Estimated by a model fitted to DFT

1. α-quartz SiO2, nearest-neighbor pair of phosphorus substituting for oxygen and substitutional arsenic on the silicon sublattice: estimated HSE06 binding energy (positive if they attract) (As_Si(-1) + P_O(-1) → As_Si–P_O(-2)) 0.29 eV
2. zinc-blende GaSb (space group F-43m), Sn on Ga's site next to a vacancy of Ga: ML-HSE06 complex binding energy for total charge -2 0.73 eV
3. silicon, Sb_Si-Na_i pair: ML-predicted HSE06 association energy for Sb_Si(+1) + Na_i(+1) → Sb_Si–Na_i(+2) -0.39 eV
4. wurtzite ZnO, Mg on the Zn site paired with substitutional Sb on the Zn sublattice: ML-HSE06 binding energy of the +1 complex 0.05 eV